Learned estimates of DFT results for possibly hypothetical materials (not first-principles results).

formula & space group & method & vibrational Helmholtz free energy at 600 K [meV per atom] \\
\hline
monoclinic Sn$_{2}$Cu$_{2}$Ba$_{2}$S & C2/m & ML-r2SCAN+rVV10 & -221 \\
triclinic C$_{12}$H$_{34}$Cl$_{2}$N$_{2}$O$_{2}$ & P$\bar{1}$ & ML-r2SCAN+rVV10 & 141 \\
monoclinic SnPt$_{2}$O$_{6}$ & C2/m & ML-r2SCAN+rVV10 & -24 \\
triclinic AcGeSbTeO$_{8}$ & P1 & ML-r2SCAN & -59 \\
V3Ir4 & Immm & ML-r2SCAN & -145 \\
monoclinic Mo$_{4}$Dy$_{3}$TbO$_{14}$ & Cc & ML-r2SCAN+U & -55 \\
monoclinic Sn$_{3}$Mg$_{2}$O$_{8}$ & C2/c & ML-r2SCAN & -31 \\
orthorhombic ZrLaGeSb & P2$_{1}$2$_{1}$2$_{1}$ & ML-r2SCAN & -188 \\
cubic MnAg$_{2}$ & Fd$\bar{3}$m & ML-r2SCAN & -211 \\
triclinic GaNb$_{2}$Sc$_{2}$Te$_{4}$Se$_{4}$ & P$\bar{1}$ & ML-r2SCAN+rVV10 & -181 \\
monoclinic Si$_{2}$Zn$_{2}$Te$_{2}$S & C2/m & ML-r2SCAN+rVV10 & -158 \\
triclinic Zn$_{5}$Be$_{4}$Cs$_{2}$Se$_{10}$ & P$\bar{1}$ & ML-r2SCAN+rVV10 & -158 \\